- largely disordered Ta3Be/ZrO2 interface: ML-DFT-r2SCAN (remark: a learned potential made the glass; this method failed a lab check) effective work function 3.73 eV
- Mo3Ir on amorphous ZrO2 with 7 O/nm² between them: ML-DFT-r2SCAN (remark: a learned potential made the glass; this method failed a lab check) effective work function 4.64 eV
- Ta3Ca/HfSiO4 interface, with 7 interfacial O atoms per nm²: ML-DFT-r2SCAN (remark: a learned potential made the glass; this method failed a lab check) effective work function 3.69 eV
- crystalline Ni3Pt/HfO2 interface: ML-DFT-r2SCAN (remark: a learned potential made the glass; this method failed a lab check) effective work function 4.77 eV